Compound & Theory & Remark & Barrier height for holes going from the first layer to the second layer [eV] \\
\hline
β-Al0.75Ga1.25O3/β-Al1.5Ga0.5O3 on β-Al0.5In0.25Ga1.25O3(010) & an ML model of a dielectric-dependent hybrid with spin–orbit coupling & this method failed a lab check & 0.17 \\
PbTiO3/LaAlO3 on CaZr0.5Ge0.5O3(001) & an ML model of a dielectric-dependent hybrid with spin–orbit coupling & this method failed a lab check & 1.29 \\